Bi2O2Se(103) on monoclinic Ga2O3(100) by ML-r²SCAN+rVV10 with HSE06 band edges → valence offset (film less substrate) 2.26 eV
I4/mmm Ba2ZnN2(110) on I41/amd TbPO4(100) by ML-r²SCAN+rVV10 with HSE06 band edges (remark: 4f levels left out) → valence offset (film less substrate) 3.93 eV
LaYO3(100) on Sr3As4(110) by ML-r²SCAN+rVV10 with HSE06 band edges → valence offset (film less substrate) -2.79 eV
ScAl3N4(010) [wurtzite (11-20)] on AuBr(001) by ML-r²SCAN+rVV10 with HSE06 band edges → valence offset (film less substrate) -0.44 eV
Pm-3m CsAu(110) on Pm-3m BaZrO3(110) by ML-r²SCAN+rVV10 with HSE06 band edges → valence offset (film less substrate) 2.19 eV
P3121 GeO2(10-10) on F-43m GaAs(110), fit 2 by ML-r²SCAN+rVV10 with HSE06 band edges → valence offset (film less substrate) -3.28 eV
CuAlS2(101) on LaSF(001) by ML-r²SCAN+rVV10 with HSE06 band edges → valence offset (film less substrate) 1.25 eV
cubic CdS(110) on SrZn2P2(0001) by ML-r²SCAN+rVV10 with HSE06 band edges → valence offset (film less substrate) -1.13 eV
I-42d SiO2(001) on F-43m BP(100) by ML-r²SCAN+rVV10 with HSE06 band edges → valence offset (film less substrate) -4.13 eV
BaZrO3(110) on Bi4Ge3O12(110) by ML-r²SCAN+rVV10 with HSE06 band edges → valence offset (film less substrate) 0.03 eV
P21/c SrNb2O6(101) on C2/c Y2SiO5(20-1) by ML-r²SCAN+rVV10 with HSE06 band edges → valence offset (film less substrate) -0.23 eV
InGaAs2(001) [zincblende (100)] on AlGa3N4(010) [wurtzite (11-20)] by ML-r²SCAN+rVV10 with HSE06 band edges → valence offset (film less substrate) 1.65 eV